Estimates, from a fitted model

ML-estimated band-gap energy [electronvolts]:
K₅ZnAsS₆ is 2.8
Li₀.₈Ag₀.₂NbCuS₄ is 1.4
Rb2Te0.95Se0.05 is 2.7
SY₂I₂O₁₁ is 4.6
NbCuSe3 is 0.8
Cs₄Hg₀.₉₂Li₀.₀₈Se₄HO₀.₅ is 1.7
Bi0.95Tb0.05TeCl is 0.71
Rb₂Si₂Ni₂O₇ is 4.2
CsGeF₃ is 5.2
Ga2B(AsO4)3 is 5.1
Fm-3m Cs₂Br₆Pb is 2.3
YTeF is 1.9
AlCsSe₂ is 3.7
Zn₀.₇S₀.₇₇Ga₀.₃P₀.₂₃ is 2.8
Ba₃Sb₁.₉As₀.₁Se₄O₁₆ is 4.1
Rb₂Be₆Zn₄Ge₂Se₁₅ is 2.4
NaH2IO5 is 3.6
Ho2CrAsO7 is 3.2
Rb₂AgBiBr₆ is 2.1
Cs₃Nb₂AlSe₁₁ is 1.5
Rb₂Ag₄Se₀.₈₉S₂.₁₁ is 1.2
W0.9Nb0.1Se2 is 1.4
VNi₀.₁Cd₀.₉AgO₄ is 2.4
P21/c GdSbO4 is 4.2
Na0.5SiPb1.75S4 is 2.2
CrAg(FS₃)₂ is 1.5
Cs₁.₅₄Ti₅.₉₂Cu₂.₀₈O₁₆ is 2.1
Ba₃Ga₂S₄O₁₈ is 6.5
Na₂PtGe₂Se₆ is 1.7
Sb2S0.05Se2.95 is 1.2
CCd₆Li₂O₂₄P₆ is 5.4
SiGaS is 2.0